Estimated by a model fitted to DFT

* film of AlAs(110) on LaScO$_3$(001): ML-r2SCAN+rVV10 ideal work of separation 1.96 J m⁻²
* film of AuSn(10-10) on LaTe(100): ML-r2SCAN+rVV10 ideal work of separation 1.18 J m⁻²
* Pm-3m TiTc(110) on Fm-3m KBr(110): ML-r2SCAN+rVV10 (remark: this method failed a lab check: work of separation) ideal work of separation 0.46 J m⁻²
* Ga(010) deposited on BaO(001) (rock salt structure): ML-r2SCAN+rVV10 (remark: this method failed a lab check: a work of adhesion's change between two substrates) ideal work of separation 0.97 J m⁻²
* Pm-3m ZrIr3(100) on I4/mmm Bi2O2Se(112): ML-r2SCAN+rVV10 (remark: this method failed a lab check: work of separation) ideal work of separation 2.43 J m⁻²
* film of IrO$_2$(100) on Bi$_2$GeO$_5$(100): ML-r2SCAN+rVV10 (remark: this method failed a lab check: work of separation) ideal work of separation 2.69 J m⁻²
* film of Ni$_3$Sn$_4$(20-1) on Mg(10-10): ML-r2SCAN+rVV10 ideal work of separation 1.79 J m⁻²
* Fd-3m MgCu2(100) on Fd-3m YNi2(100): ML-r2SCAN+rVV10 ideal work of separation 3.65 J m⁻²